Predictions of a model fitted to DFT for materials that may not exist (not first-principles results):

According to ML-r²SCAN, Ba3In2P4 [C2/c] (temperature: 300) has a mean lattice thermal conductivity with one isotope of each element at 300 K by the Boltzmann equation in r2SCAN of 1.4 W/(m K).
At the ML-r2SCAN+rVV10 with HSE06 band edges level, Nd2O2Te(102) [I4/mmm] covered by AlAs(100) [F-43m] (remark: 4f levels left out) shows a valence offset (film less substrate) of 0.3 eV.